63.9GeO2–33TiO2–3.1Bi2O3 glass (mol%) | ML-r2SCAN with HSE06's shift (remark: a learned potential made the glass; this method failed a lab check) | predicted optical band gap (Tauc): 4.57 eV